HfMg6Ti2W3N12 (P31m) by ML-r2SCAN meta-GGA => formation energy -1.2 eV per atom